Predictions of a model fitted to DFT (not first-principles results)

ML-HSE06 + SOC predicts that GaAs0.9375P0.0625/GaAs on InP(001) has a predicted band gap of GaAs0.9375P0.0625 of 0.67 eV.
ML-r²SCAN+rVV10 gives Ba4O2SCl2 (space group C2/m) a hole DOS effective mass of 5.9 m₀.
ML-r²SCAN+rVV10 with HSE06 band edges predicts that a vacancy on the Be sublattice (VBe) in BeMoS4 (space group P-6m2) (optimal growth conditions for forming the defect) (remark: further charges may be stable) has a defect formation energy at the valence band maximum (q = 0) of 1.65 eV.
ML-DFT-HSE06 gives BaCaB12O8N8 (space group C2) a predicted minimum direct band gap of 5.82 eV.
ML-r²SCAN+U predicts that GaCrSiO4 (space group P6_3) has an energy of the lowest non-ferromagnetic order relative to the ferromagnetic state of -24 meV per magnetic atom.
ML-DFT-r2SCAN predicts that Ba3Ca3Zn2O8 (space group C2/c) has a combined IR intensity of all vibrational modes of 10079 km/mol.
ML-r²SCAN+rVV10 gives the AgGaS2 (101) [I-42d]/Bi2In4S9 (001) [P2_1/m] interface a minimum interfacial distance of 2.31 Å.
ML-DFT-r2SCAN predicts that BaLaCoSi2W (space group P-6m2) has an absorptive part of the interband relative permittivity at 0.5 eV of 32.5.
ML-r²SCAN+rVV10 gives ErFeSi (space group P4/nmm) a cohesive energy of 5.40 eV per atom.
ML-DFT-r2SCAN gives NdMoO4Cl (space group Pbam) (remark: 4f levels left out) a predicted E_gap with SO coupling of 3.20 eV.
ML-DFT-r2SCAN predicts that Mo5Ru (space group C2/m) has an electrical resistivity times electron MFP of 8.2 ×10⁻¹⁶ Ω m².
ML-DFT-r2SCAN predicts that Ca5U4Rh4 (space group I4/m) has a N(EF) of 0.77 per eV per atom.
ML-r²SCAN+rVV10 predicts that PtVSbS6 (space group C2/m) has a real part of the dielectric constant at a wavelength of 633 nm of 10.9.
ML-DFT-r2SCAN gives MgAl31Fe4 (space group Pma2) a θD of 583 K.
ML-DFT-r2SCAN predicts that Ti2Ir3Si (space group R-3m) has a reflectivity (650 nm) of 57.7 %.
ML-r²SCAN+rVV10 gives NiCoTe4 (space group C2/m) a reflectivity (550 nm) of 57.2 %.
ML-r²SCAN+rVV10 with HSE06 band edges gives AgAlS2 (110) [I-42d]/SrTe (100) [Fm-3m] a CBO (AgAlS2 relative to SrTe) of 0.11 eV.
ML-DFT-r2SCAN gives Sr2Pt4PdAl3 (space group P-4m2) a L* of 79.8.
ML-DFT-r2SCAN predicts that CsUAs4Ru4 (space group R-3m) has an absorptive part of the interband relative permittivity at 3 eV of 11.9.
ML-DFT-r2SCAN predicts that LiCa4B3P3N3 (space group P3_121) has a bulk modulus of elasticity of 67 GPa.
ML-DFT-r2SCAN gives Ti2MnRh3 (space group Cmmm) an electrical resistivity times electron MFP of 13.7 ×10⁻¹⁶ Ω m².
ML-DFT-r2SCAN predicts that Zr2Ni3Si (space group P6_3/mmc) has a position of the lowest plasmon resonance of 18.1 eV.
ML-DFT-r2SCAN predicts that ordered RbBr0.4Cl0.6 (space group C2/m) has a r2SCAN Eg w/o SOC of 5.11 eV.
ML-DFT-r2SCAN gives CaS2F14 (space group I-42m) a band-gap shift per unit pressure of 53 meV/GPa.
ML-DFT-r2SCAN gives Li2Ta12V3Ru17 (space group P-3m1) a minimum unscreened plasma energy over polarizations of 1.87 eV.
ML-DFT-r2SCAN predicts that SmSc2MnSb2 (space group Pnma) (remark: 4f moments left out) has a magnetic polarization J of 0.009 T.
ML-r²SCAN+rVV10 gives K2NaTiAs2 (space group R3) a maximum longitudinal phonon frequency at the Gamma point of 297 cm^-1.
ML-r²SCAN+rVV10 shifted to the HSE06 gap predicts that Zn2P2Te6 (space group R-3) has a photon energy hν at the 10 per micron onset of direct absorption of 2.02 eV.
ML-r²SCAN + SOC predicts that Ag2GeSiS4 (space group Pmn2_1) has a conduction-electron spin splitting of 4.7 meV.
ML-DFT-r2SCAN gives SrZn4Al8Si (space group I4/mmm) an atomization energy per atom with SOC of 3.00 eV per atom.
ML-r²SCAN+rVV10 predicts that CsThRh4Si4 (space group P4/mmm) has a density of 7.21 g cm⁻³.
ML-DFT-r2SCAN gives Ca5PtSi2 (space group I4/mcm) an absorptive part of the interband relative permittivity at 2 eV of 11.9.